VIr/gallium nitride (0001) stack; ML-r²SCAN with HSE06 band edges (remark: this method failed a lab check); E_c − E_F at the interface: 1.20 eV
yttrium antimonide/AlGaAs2(110) stack; ML-r²SCAN with HSE06 band edges (remark: this method failed a lab check); E_c − E_F at the interface: 0.99 eV